Approximate values from a learned model for possibly hypothetical materials (not calculations).

ML-r2SCAN+rVV10 predicts that triclinic Sc2S9 (#2) (at T = 300 K) has a κ_L (isotopically pure) of 1.97 W m⁻¹ K⁻¹.
ML-r²SCAN predicts that RbNaMg6Ge2As2 (P4/nmm) (temperature: 300) has a r2SCAN-BTE orientationally averaged lattice thermal conductivity at 300 K in the isotopically pure limit of 2.59 W m⁻¹ K⁻¹.
ML-r²SCAN predicts that trigonal Sr2LuBiC (#143) (temperature: 300) has a r2SCAN-BTE orientationally averaged lattice thermal conductivity at 300 K in the isotopically pure limit of 2.06 W m⁻¹ K⁻¹.
ML-r2SCAN+rVV10 predicts that orthorhombic germanium(II) oxide (GeO) (#62) has a r2SCAN-BTE orientationally averaged lattice thermal conductivity at 300 K in the isotopically pure limit of 10.9 W m⁻¹ K⁻¹.
ML-r2SCAN+rVV10 gives monoclinic CaSi3Se6 (#14) a r2SCAN-BTE orientationally averaged lattice thermal conductivity at 300 K in the isotopically pure limit of 0.85 W m⁻¹ K⁻¹.
ML-r2SCAN+rVV10 gives triclinic Ba3Be2Te2As3S3 (#2) (temperature: 300) a r2SCAN-BTE orientationally averaged lattice thermal conductivity at 300 K in the isotopically pure limit of 1.49 W m⁻¹ K⁻¹.
ML-r²SCAN predicts that cubic MgZn3Se4 (#215) (at T = 300 K) has a κ_L (isotopically pure) of 13.7 W m⁻¹ K⁻¹.
ML-r²SCAN predicts that triclinic Fe5O6 (#1) (at T = 300 K) has a κ_L (isotopically pure) of 4.9 W m⁻¹ K⁻¹.
ML-r²SCAN gives orthorhombic Y4Zr3O12 (#18) (at T = 300 K) a κ_L (isotopically pure) of 3.01 W m⁻¹ K⁻¹.
ML-r²SCAN predicts that monoclinic iron(III) phosphate (FePO4) (#15) (at T = 300 K) has a κ_L (isotopically pure) of 5.8 W m⁻¹ K⁻¹.
ML-r²SCAN gives GdAlSb2O8 (Cmmm) (temperature: 300) a r2SCAN-BTE orientationally averaged lattice thermal conductivity at 300 K in the isotopically pure limit of 14.4 W m⁻¹ K⁻¹.
ML-r2SCAN+U gives rhombohedral Ni(OH)F (#160) (at T = 300 K) a κ_L (isotopically pure) of 15.6 W m⁻¹ K⁻¹.
ML-r²SCAN predicts that monoclinic Mg2Cr3CoSe8 (#15) (at T = 300 K) has a κ_L (isotopically pure) of 7.9 W m⁻¹ K⁻¹.
ML-r²SCAN predicts that orthorhombic BaMn2WO6 (#18) (at T = 300 K) has a κ_L (isotopically pure) of 1.63 W m⁻¹ K⁻¹.
ML-r²SCAN predicts that MgCu2P4 (Fddd) (temperature: 300) has a r2SCAN-BTE orientationally averaged lattice thermal conductivity at 300 K in the isotopically pure limit of 2.99 W m⁻¹ K⁻¹.
ML-r²SCAN predicts that Pb4La2O11 (P3m1) (at 300 K) has a κ_L (isotopically pure) of 3.04 W m⁻¹ K⁻¹.
ML-r²SCAN gives orthorhombic Ga2Al2As2O9 (#55) (at T = 300 K) a κ_L (isotopically pure) of 6.8 W m⁻¹ K⁻¹.
ML-r2SCAN+rVV10 gives monoclinic KH3P2O6 (#14) (temperature: 300) a r2SCAN-BTE orientationally averaged lattice thermal conductivity at 300 K in the isotopically pure limit of 1.11 W m⁻¹ K⁻¹.
ML-r2SCAN+rVV10 gives triclinic BaY4Sc9AgS21 (#2) (at T = 300 K) a κ_L (isotopically pure) of 1.36 W m⁻¹ K⁻¹.
ML-r²SCAN predicts that SrBiYSe6 (Fmm2) (at 300 K) has a κ_L (isotopically pure) of 1.07 W m⁻¹ K⁻¹.
ML-r2SCAN+rVV10 gives monoclinic Ce2GeTe4 (#12) a r2SCAN-BTE orientationally averaged lattice thermal conductivity at 300 K in the isotopically pure limit of 0.84 W m⁻¹ K⁻¹.
ML-r²SCAN gives rhombohedral Mn2AlCr3Se8 (#166) (at T = 300 K) a κ_L (isotopically pure) of 10.3 W m⁻¹ K⁻¹.
ML-r²SCAN predicts that Sc3Ga3WO12 (P2/c) (temperature: 300) has a r2SCAN-BTE orientationally averaged lattice thermal conductivity at 300 K in the isotopically pure limit of 6.0 W m⁻¹ K⁻¹.
ML-r2SCAN+U gives orthorhombic Mg3Zn2O8 (#64) (at T = 300 K) a κ_L (isotopically pure) of 9.6 W m⁻¹ K⁻¹.
ML-r²SCAN predicts that monoclinic K3La2V3O12 (#8) (at T = 300 K) has a κ_L (isotopically pure) of 1.03 W m⁻¹ K⁻¹.
ML-r²SCAN predicts that monoclinic KZnPC2O8 (#8) (at T = 300 K) has a κ_L (isotopically pure) of 0.94 W m⁻¹ K⁻¹.
ML-r²SCAN predicts that Sr2TiO(AsO4)2 (Cc) (at 300 K) has a κ_L (isotopically pure) of 1.80 W m⁻¹ K⁻¹.
ML-r²SCAN predicts that orthorhombic FeGaSiO5 (#62) (at T = 300 K) has a κ_L (isotopically pure) of 7.7 W m⁻¹ K⁻¹.
ML-r2SCAN+rVV10 predicts that tetragonal Y4SiPb6WO17 (#139) (at T = 300 K) has a κ_L (isotopically pure) of 1.37 W m⁻¹ K⁻¹.
ML-r²SCAN predicts that Sm2Sn2O7 (Fd-3m) (temperature: 300) has a r2SCAN-BTE orientationally averaged lattice thermal conductivity at 300 K in the isotopically pure limit of 5.0 W m⁻¹ K⁻¹.
ML-r²SCAN gives MgHg3As16 (P21) (temperature: 300) a r2SCAN-BTE orientationally averaged lattice thermal conductivity at 300 K in the isotopically pure limit of 0.43 W m⁻¹ K⁻¹.
ML-r²SCAN predicts that hexagonal Na14Zn7Sn36Os (#186) (temperature: 300) has a r2SCAN-BTE orientationally averaged lattice thermal conductivity at 300 K in the isotopically pure limit of 0.48 W m⁻¹ K⁻¹.